Machine-learning estimates, not calculations

When N on O's site next to interstitial O in α-quartz SiO2 (space group P3221) is calculated with ML-HSE06 hybrid DFT, the binding energy (positive if they attract) (N_O(-1) + O_i(-2) → N_O–O_i(-3)) is -1.53 eV. We ran surrogate r2SCAN meta-GGA on migration of the silicon interstitial in rhombohedral LaAlO$_{3}$ (q=+4) and found that its migration barrier is 2.58 eV. We ran ML-predicted HSE06 hybrid DFT on a Ta$_{Hf}$-Mn$_{i}$ pair in HfZrO$_{4}$ (space group Pc) (atomically ordered alloy) and found that its binding energy (positive if they attract) (Ta_Hf(+1) + Mn_i(-1) → Ta_Hf–Mn_i(0)) is 0.76 eV. We ran surrogate r2SCAN meta-GGA on Cr migration by the interstitial mechanism in Si2N2O (space group Cmc21) (orthorhombic, charge 0) and found that its migration barrier is 0.51 eV. We ran ML-HSE06 hybrid DFT on migration of the arsenic interstitial in bixbyite Sc$_{2}$O$_{3}$ (q=-1) and found that its migration barrier is 1.26 eV. We ran ML-estimated HSE06 hybrid DFT on an O$_{C}$-Se$_{Si}$ pair in 4H-SiC (space group P6$_{3}$mc) and found that its binding energy (positive if they attract) (Fermi level at mid-gap) is 1.33 eV. When Si on In's site next to Y on Ga's site in InGaZnO4 (space group P2/m) (an ordered alloy) is calculated with estimated HSE06 hybrid DFT, the binding energy (positive if they attract) (Si_In(+1) + Y_Ga(0) → Si_In–Y_Ga(+1)) is 0.31 eV. We ran estimated HSE06 hybrid DFT on F on Si's site next to interstitial C in diamond cubic Si (space group Fd-3m) (remark: shallow levels aren't counted) and found that its transition level above valence band (+1/0) is 0.83 eV. We ran ML-predicted r2SCAN meta-GGA on migration of the bromine interstitial in rutile GeO$_{2}$ (q=+1) and found that its migration barrier is 0.62 eV. When a La$_{Si}$-W$_{Hf}$ pair in HfSiO$_{4}$ (space group I4$_{1}$/amd) is calculated with surrogate HSE06 hybrid DFT, the binding energy (positive if they attract) (between neutral defects) is 3.2 eV. When a Fe$_{Ga}$-P$_{Ga}$ pair in monoclinic Ga$_{2}$O$_{3}$ is calculated with surrogate HSE06 hybrid DFT (remark: shallow levels aren't counted), the transition level above valence band (+2/+1) is 2.85 eV. When Y on Hf's site next to interstitial O in monoclinic HfO2 (space group P21/c) is calculated with ML-HSE06 hybrid DFT, the binding energy (positive if they attract) (Fermi level at the conduction band's bottom) is -0.07 eV.